# Machine-learning estimates for known or invented materials

the AgInSe$_2$(110)/Te(10$\bar{1}$0) interface was studied in ML-r²SCAN+rVV10 with HSE06 band edges, where its valence-band offset (AgInSe$_2$ minus Te) equals -0.67 eV.
Within ML-r2SCAN meta-GGA, a neutral Rh vacancy in Y3ScRh8 in R3m (Rh-rich) is found to have a defect formation enthalpy ΔH$_f$ of 1.96 eV.
CaNaSbO$_4$ in Cmcm was studied in ML-r²SCAN+rVV10, where its effective mass of electrons equals 0.44 m0.
fluorite-structured SrF$_2$(111) covered by Co(0001) was studied in ML-r²SCAN+rVV10 (remark: this method failed a lab check), where its work of separation equals 0.50 J/m2.
Within ML-r2SCAN meta-GGA, PrBiSe$_2$ (praseodymium bismuth selenide) in R$\bar{3}$m is found to have a bulk resistivity at room temperature of 57 uOhm cm.
Within ML-r²SCAN+rVV10, a-Si$_{0.63}$Al$_{0.37}$O$_{1.459}$N$_{0.237}$ (remark: a learned potential made the glass) is found to have a Young's modulus of elasticity of 109 GPa.
Within ML-r2SCAN meta-GGA, NaAgTiSe$_3$ (sodium silver titanium selenide) in P2$_1$/m is found to have a m$_h$ of 0.68 m0.
PtTe$_2$ monolayer on a PdTe$_2$ electrode was studied in ML-r²SCAN+rVV10, where its unrelaxed interfacial cleavage energy equals 0.43 J/m2.
FeSe$_2$(101) with a HfSiO$_4$(110) overlayer was studied in ML-r²SCAN+rVV10 (remark: this method failed a lab check), where its work of separation equals 0.50 J/m2.
CdC$_4$P$_2$H$_4$Cl$_2$ in C2/m was studied in ML-HSE06 hybrid DFT, where its estimated band-gap energy equals 3.84 eV.
amorphous In66Ge30Sn4 oxide was studied in ML-r²SCAN+rVV10 (remark: a learned potential made the glass), where its energy of formation ΔE$_f$ equals -1.78 eV per atom.
MgCdSeS in Pca21 was studied in ML-r2SCAN meta-GGA, where its electronic contribution to the dielectric constant from r2SCAN equals 4.82.